Predictions of a model fitted to DFT for real and hypothetical materials (not simulated directly)

With an ML model of the study of adsorption in HSE06+D4 (starting from r²SCAN's structures), we obtain for the (114) facet of Y3Ca4Ga4 intermetallic in Immm an adsorption energy of H by HSE06+D4 of -1.2 eV.

With ML-DFT-r2SCAN, we obtain for the (310) surface of K4RuO4 in I4/m an adsorption energy of N by r2SCAN of 0.9 eV.

With ML-DFT-r2SCAN, we obtain for the (11-1) surface of Zn2Au2O3 in P21/c an adsorption energy of F by r2SCAN of 0.4 eV.

With an ML model of the study of adsorption in HSE06+D4 (starting from r²SCAN's structures), we obtain for the (010) facet of Y4Co5Cu24Rh5 intermetallic in P-1 an adsorption energy of CO by HSE06+D4 of -2.2 eV.

Calculations on the (10-11) facet of CuAgIr4S8 (copper silver iridium sulfide) in P-3m1 with an ML model of the study of adsorption in HSE06 (starting from r²SCAN+rVV10's structures) yield an adsorption energy of S by HSE06 of -0.6 eV.

Calculations on the (111) surface of TiOsSb in F-43m with ML-RPBE yield an adsorption energy of S by RPBE of -2.2 eV.

Calculations on the (100) facet of MnTiN2 (manganese titanium nitride) in P4/nmm with ML-RPBE yield an adsorption energy of O by RPBE of 0.0 eV.

Calculations on the (001) facet of GaZr4In3Te2Se2 in P21/m with ML-DFT-r2SCAN yield an adsorption energy of F by r2SCAN of -0.9 eV.

Calculations on the (110) facet of Tb3AlFePt3 intermetallic in P4/mmm with ML-RPBE yield an adsorption energy of H by RPBE of -0.6 eV.

With ML-DFT-r2SCAN, we obtain for the (211) facet of Ni7AlP2 (nickel aluminum phosphide) in I4/mmm an adsorption energy of CH3 by r2SCAN of 0.2 eV.

With ML-DFT-r2SCAN, we obtain for the (0001) facet of ScTi6N7 (scandium titanium nitride) in P321 an adsorption energy of Cl by r2SCAN of -2.9 eV.

Calculations on the (010) surface of SrMn4P2 in Cmmm with ML-RPBE yield an adsorption energy of H by RPBE of 0.1 eV.

With an ML model of the study of adsorption in HSE06 (starting from r²SCAN's structures), we obtain for the (010) facet of LuInO3 (lutetium indium oxide) in Pnma an adsorption energy of OH by HSE06 of 0.9 eV.

With an ML model of the study of adsorption in HSE06+D4 (starting from r²SCAN+rVV10's structures), we obtain for the (010) surface of Y2PdIn2V4 in Cmmm an adsorption energy of Cl by HSE06+D4 of -2.6 eV.

Calculations on the (0001) surface of ScPt9In4 in P63/mmc with ML-RPBE yield an adsorption energy of H by RPBE of -0.5 eV.

With an ML model of the study of adsorption in HSE06 (starting from r²SCAN's structures), we obtain for the (111) facet of Ir in Fm-3m an adsorption energy of H2O by HSE06 of -0.5 eV.

Calculations on the (101) facet of CoAs (cobalt arsenide) in Pnma with ML-RPBE yield an adsorption energy of H by RPBE of 0.0 eV.

Calculations on the (11-3) surface of CaPt2Al3 in C2/m with ML-DFT-r2SCAN yield an adsorption energy of OH by r2SCAN of -1.9 eV.

Calculations on the (100) facet of PBO4 in I-4 with ML-DFT-r2SCAN yield an adsorption energy of H2O by r2SCAN of -1.1 eV.

Calculations on the (101) facet of AlPd2 intermetallic in Imma with ML-DFT-r2SCAN yield an adsorption energy of OH by r2SCAN of -0.9 eV.

With ML-DFT-r2SCAN, we obtain for the (001) surface of Fe3PbGe in P212121 an adsorption energy of CH3 by r2SCAN of 0.6 eV.

Calculations on the (01-15) facet of Ti2CuN (titanium copper nitride) in R-3m with ML-DFT-r2SCAN yield an adsorption energy of S by r2SCAN of -3.4 eV.

With ML-BEEF-vdW, on RPBE's structures, we obtain for the (111) facet of PtSi2 (platinum silicide) in Fm-3m an adsorption energy of H by BEEF-vdW of -0.2 eV.

Calculations on the (11-1) facet of LiLa2Te4 (lithium lanthanum telluride) in P21/m with ML-RPBE yield an adsorption energy of H by RPBE of 0.4 eV.

Calculations on the (021) facet of LaGa intermetallic in Cmcm with ML-RPBE yield an adsorption energy of O by RPBE of -2.3 eV.

Calculations on the (101) surface of AgBiSe2 in Pnma with an ML model of the study of adsorption in HSE06+D4 (starting from r²SCAN's structures) yield an adsorption energy of O by HSE06+D4 of 2.0 eV.

With ML-RPBE, we obtain for the (110) facet of Fe4Pt5 intermetallic in I4/mmm an adsorption energy of S by RPBE of -1.4 eV.

With ML-RPBE, we obtain for the (100) facet of BiCu3O4 (bismuth copper oxide) in Pm-3n an adsorption energy of CO by RPBE of -0.5 eV.

With ML-RPBE, we obtain for the (001) facet of YCoBNi in P4/nmm an adsorption energy of O by RPBE of -2.4 eV.

With an ML model of the study of adsorption in HSE06+D4 (starting from r²SCAN's structures), we obtain for the (100) facet of Cs2CuP (cesium copper phosphide) in C2/m an adsorption energy of H by HSE06+D4 of -0.1 eV.

Calculations on the (100) facet of ZrGeO4 in Cmmm with an ML model of the study of adsorption in HSE06 (starting from r²SCAN's structures) yield an adsorption energy of OH by HSE06 of 1.8 eV.

With an ML model of the study of adsorption in HSE06 (starting from r²SCAN's structures), we obtain for the (10-10) facet of LaPd2Ga3 intermetallic in P6/mmm an adsorption energy of H by HSE06 of -0.4 eV.